ML-DFT-r2SCAN gives Ga4SnC2S (P-6m2) a B of 83 GPa. ML-DFT-r2SCAN gives hexagonal F13 Lu1 Ra2 Rh2 (P6̄2m) a B of 62 GPa. ML-DFT-r2SCAN predicts that tetragonal Fe2 P1 Ta3 W1 Zn1 (P4/nmm) has a B of 205 GPa. ML-DFT-r2SCAN gives orthorhombic C1 U1 Zr2 (Pmma) a B of 110 GPa. ML-r²SCAN+U predicts that orthorhombic Al3 Ba1 La3 O12 Ti1 (Pmmm) has a B of 198 GPa. ML-r²SCAN+rVV10 predicts that Eu2TeS (Fm-3m) has a B of 48 GPa. ML-DFT-r2SCAN gives Ca2RhB10 (Pbam) a B of 168 GPa. ML-r²SCAN+rVV10 predicts that tetragonal Bi2 O1 Sc2 Zn1 (P4/mmm) has a B of 64 GPa. ML-DFT-r2SCAN gives tetragonal Rh1 Si1 Y1 (P4/nmm) a B of 111 GPa. ML-DFT-r2SCAN predicts that orthorhombic Cu2 O3 Ru1 (Pnna) has a B of 129 GPa. ML-DFT-r2SCAN predicts that orthorhombic Pd1 Pt5 V2 (Pbam) has a B of 239 GPa. ML-r²SCAN+rVV10 predicts that CuScSb2Se5 (P4bm) has a B of 41 GPa. ML-DFT-r2SCAN predicts that orthorhombic Fe1 Hf1 Pd1 Rh1 (Pmmm) has a B of 190 GPa. ML-r²SCAN+U predicts that tetragonal O20 Tc3 Ti7 (I4₁md) has a B of 235 GPa. ML-DFT-r2SCAN gives hexagonal Co3 Hf1 (P6₃/mmc) a B of 174 GPa. ML-r²SCAN+rVV10 predicts that orthorhombic Bi1 S3 Sr1 (P2₁2₁2₁) has a B of 39 GPa. ML-DFT-r2SCAN gives Li2SrSiSe4 (I-42m) a B of 40 GPa. ML-DFT-r2SCAN gives Rb2W3O9(TeO3) (P63) a B of 51 GPa. ML-DFT-r2SCAN predicts that cubic Hf2 Sn1 (Fd3̄m) has a B of 118 GPa. ML-DFT-r2SCAN gives YRhP (Pmc21) a B of 141 GPa. ML-r²SCAN+rVV10 gives Sc3Nb3Sb2S9 (C2/c) a B of 56 GPa. ML-DFT-r2SCAN predicts that trigonal Al1 O8 Rb1 S2 (P3̄m1) has a B of 36 GPa. ML-DFT-r2SCAN gives orthorhombic Ag5 As2 Fe5 (Pmmm) a B of 103 GPa. ML-DFT-r2SCAN gives tetragonal In1 Mg2 V1 (P4/mmm) a B of 62 GPa. ML-DFT-r2SCAN predicts that monoclinic Cu3 In4 Ir1 (Pm) has a B of 95 GPa. ML-DFT-r2SCAN predicts that trigonal Au1 B2 Ga1 Ta2 V2 (P3m1) has a B of 206 GPa. ML-DFT-r2SCAN predicts that monoclinic Ag4 Au2 La3 (C2/m) has a B of 64 GPa. ML-DFT-r2SCAN predicts that ScCrC2 (P-3) has a B of 195 GPa. ML-DFT-r2SCAN predicts that cubic Al1 Co1 Cr1 Ru1 (F4̄3m) has a B of 202 GPa. ML-DFT-r2SCAN predicts that trigonal Ca1 O6 Pt1 Se1 (P312) has a B of 111 GPa. ML-r²SCAN+U predicts that orthorhombic Al1 Bi4 Mg3 O16 (Pbam) has a B of 126 GPa. ML-DFT-r2SCAN predicts that cubic Ag1 Au1 Ca1 La1 (F4̄3m) has a B of 58 GPa.